Estimates for ideal, clean interfaces

compound & theory & remark & work of interfacial separation [J m-2] \\
\hline
Cmcm HfSi2(010) on Pm-3m Ti3InN(100) & ML-predicted r2SCAN+rVV10 & - & 3.76 \\
LaSb (100)/GdNbO4 (110) junction & ML-predicted r2SCAN+rVV10 & this method failed a lab check: work of separation & 0.93 \\
K2PdCl4 (001)/BaBr2 (100) junction & ML-predicted r2SCAN+rVV10 & - & 0.19 \\
LaSb (100)/body-centered cubic W (110) junction & ML-predicted r2SCAN+rVV10 & - & 2.36 \\
HfN (100)/ZnAl2S4 (100) junction & ML-predicted r2SCAN+rVV10 & this method failed a lab check: work of separation & 1.53 \\
CuTe (001)/NiAs (10-10) junction & ML-predicted r2SCAN+rVV10 & - & 0.38 \\
Ti2GaN (0001)/BaPd (010) junction & ML-predicted r2SCAN+rVV10 & - & 1.44 \\
Ba3V2O8 (0001)/SiSe2 (100) junction & ML-predicted r2SCAN+rVV10 & - & 0.18 \\